Properties predicted by machine learning (not simulated directly)

| Crystal | Symmetry | Theory | ρ [g cm⁻³] |
|---|---|---|---|
| Ca9Be2Ag3Ge9Mo3 | R-3m | ML-PBEsol | 5.07 |